Estimates from a network trained on simulations (not simulated directly)

When Si on As's site in IrAs3 [Im-3] is calculated with ML-hybrid DFT (HSE06) (remark: further charges may be stable), the acceptor ionization energy (0/-1) is 0.00 eV.
We ran ML-hybrid DFT (HSE06) on a Zn_Se center in Sc₂ZnSe₄ [Pnma, #62] (remark: further charges may be stable) and found that its acceptor ionization energy (0/-1) is 2.08 eV.
We ran ML-r2SCAN with HSE06 band edges on a V_Mn center in ZnMnS₂ [P3m1, #156] (remark: further charges may be stable) and found that its acceptor ionization energy (0/-1) is 0.87 eV.
We ran ML-hybrid DFT (HSE06) on a Fe_Mg center in ordered Sr₀.₅Ca₀.₅Mg₃Si₀.₅Ge₀.₅N₄ [P-1, #2] (remark: further charges may be stable) and found that its acceptor ionization energy (0/-1) is 3.32 eV.
When a Cd_Te center in CdBaTe₂ [Pbcm, #57] is calculated with ML-hybrid DFT (HSE06) (remark: further charges may be stable), the acceptor ionization energy (0/-1) is 1.66 eV.
We ran ML-r2SCAN+rVV10 with HSE06 band edges on europium on the antimony site in ScSbTe3 [Pnma] (remark: further charges may be stable) and found that its acceptor ionization energy (0/-1) is 0.29 eV.
We ran ML-r2SCAN+rVV10 with HSE06 band edges on a V_In center in AgCd₂InSe₄ [P4/nmm, #129] (remark: further charges may be stable) and found that its acceptor ionization energy (0/-1) is 0.39 eV.
When a Fe_Zn center in Sr₂Zn₂O₂SeS [P3m1, #156] is calculated with ML-DD-RSH-CAM (remark: further charges may be stable), the acceptor ionization energy (0/-1) is 3.86 eV.
We ran ML-DD-RSH-CAM on an Oᵢ center in K₂Fe₂Si₂O₇(O₂) [P-1, #2] (remark: further charges may be stable) and found that its acceptor ionization energy (0/-1) is 3.39 eV.
When a W_Ta center in BeTaBO₅ [P2₁/c, #14] is calculated with ML-r2SCAN with HSE06 band edges (remark: further charges may be stable), the acceptor ionization energy (0/-1) is 4.41 eV.
When Mg on In's site in InAl4Sb5 [Imm2] is calculated with ML-r2SCAN+rVV10 with HSE06 band edges (remark: further charges may be stable), the acceptor ionization energy (0/-1) is 0.02 eV.
We ran ML-DD-RSH-CAM on Ag vacancy in AgCd2TiTe4 [I-42m] (remark: further charges may be stable) and found that its acceptor ionization energy (0/-1) is 0.22 eV.
We ran ML-hybrid DFT (HSE06) on an Al_Ge center in ordered Cd₀.₅Hg₀.₅GeTe₂As₄ [P-1, #2] (remark: further charges may be stable) and found that its acceptor ionization energy (0/-1) is 0.02 eV.
When O on Ga's site in YGa31O48 [P1] is calculated with ML-r2SCAN with HSE06 band edges (remark: further charges may be stable), the acceptor ionization energy (0/-1) is 2.35 eV.
When a Mg_Al center in La₃BeAlS₇ [P6₃, #173] is calculated with ML-r2SCAN with HSE06 band edges (remark: further charges may be stable), the acceptor ionization energy (0/-1) is 0.25 eV.
When a V_Al center in ordered ReGa₀.₅Al₀.₅Si [Pmma, #51] is calculated with ML-r2SCAN with HSE06 band edges (remark: further charges may be stable), the acceptor ionization energy (0/-1) is 0.07 eV.
We ran ML-hybrid DFT (HSE06) on C on P's site in MgScBe2Al8P11 [Fdd2] (remark: further charges may be stable) and found that its acceptor ionization energy (0/-1) is 0.09 eV.
We ran ML-r2SCAN with HSE06 band edges on a Taᵢ center in perovskite ThTaN₃ (remark: further charges may be stable) and found that its acceptor ionization energy (0/-1) is 1.26 eV.
When a Geᵢ center in Sr₂Ge [Pnma, #62] is calculated with ML-hybrid DFT (HSE06) (remark: further charges may be stable), the acceptor ionization energy (0/-1) is 0.59 eV.
We ran ML-r2SCAN+rVV10 with HSE06 band edges on a C_Te center in ordered Cd₀.₇₅Zn₀.₂₅Te [I-42m, #121] (remark: further charges may be stable) and found that its acceptor ionization energy (0/-1) is 0.37 eV.
When O on Se's site in ZnAlPSe [R3m] is calculated with ML-hybrid DFT (HSE06) (remark: further charges may be stable), the acceptor ionization energy (0/-1) is 2.51 eV.
We ran ML-hybrid DFT (HSE06) on a V_O center in PrScSiO₅ [P-1, #2] (remark: further charges may be stable; 4f levels left out) and found that its acceptor ionization energy (0/-1) is 5.88 eV.
We ran ML-r2SCAN+rVV10 with HSE06 band edges on a Gd_Pd center in Pd₃P₂S₈ [P-3m1, #164] (remark: further charges may be stable; 4f levels left out) and found that its acceptor ionization energy (0/-1) is 2.23 eV.
When a Mg_Al center in Li₂HgAl₂S₅ [Cm, #8] is calculated with ML-r2SCAN with HSE06 band edges (remark: further charges may be stable), the acceptor ionization energy (0/-1) is 0.63 eV.